Compound & Theory & Remark & Barrier height for holes going from the first layer to the second layer [eV] \\
\hline
SrZr$_{0.25}$Ti$_{0.75}$O$_{3}$/SrTiO$_{3}$ heterojunction on SrTiO$_{3}$(001) & an ML model of a dielectric-dependent hybrid with spin–orbit coupling & this method failed a lab check & -0.29 \\
LaAl$_{0.25}$Y$_{0.75}$O$_{3}$/SrSnO$_{3}$ heterojunction on KTaO$_{3}$(001) & an ML model of a dielectric-dependent hybrid with spin–orbit coupling & this method failed a lab check & 0.76 \\
β-In$_{0.25}$Ga$_{1.75}$O$_{3}$/β-AlIn$_{0.25}$Ga$_{0.75}$O$_{3}$ heterojunction on β-Al$_{0.5}$In$_{0.25}$Ga$_{1.25}$O$_{3}$($\bar{2}$01) & an ML model of a dielectric-dependent hybrid with spin–orbit coupling & this method failed a lab check & 0.19 \\
Ca$_{0.5}$Pb$_{0.5}$HfO$_{3}$/SrTi$_{0.25}$Ge$_{0.75}$O$_{3}$ heterojunction on SrTiO$_{3}$(001) & an ML model of a dielectric-dependent hybrid with spin–orbit coupling & this method failed a lab check & 1.09 \\
Ba$_{0.5}$Pb$_{0.5}$TiO$_{3}$/NaSbO$_{3}$ heterojunction on Sr$_{0.5}$Pb$_{0.5}$Hf$_{0.25}$Ti$_{0.75}$O$_{3}$(001) & an ML model of a dielectric-dependent hybrid with spin–orbit coupling & this method failed a lab check & 1.59 \\
BaHf$_{0.75}$Ti$_{0.25}$O$_{3}$/LaYO$_{3}$ heterojunction on LaIn$_{0.5}$Lu$_{0.5}$O$_{3}$(001) & an ML model of a dielectric-dependent hybrid with spin–orbit coupling & this method failed a lab check & -0.01 \\
β-In$_{0.5}$Ga$_{1.5}$O$_{3}$/β-Al$_{0.5}$In$_{0.5}$GaO$_{3}$ heterojunction on β-Ga$_{2}$O$_{3}$(001) & an ML model of a dielectric-dependent hybrid with spin–orbit coupling & this method failed a lab check & -0.10 \\
β-Al$_{0.25}$In$_{0.25}$Ga$_{1.5}$O$_{3}$/β-AlGaO$_{3}$ heterojunction on β-Ga$_{2}$O$_{3}$(010) & an ML model of a dielectric-dependent hybrid with spin–orbit coupling & this method failed a lab check & 0.02 \\